Predictions of a model fitted to DFT for possibly hypothetical materials:

[ML-r2SCAN+rVV10] Eu2H2IBr3 (P3m1): density of states effective mass for electrons = 5.2 m_e
[ML-r2SCAN+rVV10] YAgGeTe3 (P-3c1): density of states effective mass for electrons = 0.94 m_e
[ML-r2SCAN+rVV10] C10H14N2O8P2Zn2 (P21/c): density of states effective mass for electrons = 11.3 m_e
[ML-DFT (r2SCAN)] Bi2BeTiO6 (R3): density of states effective mass for electrons = 2.8 m_e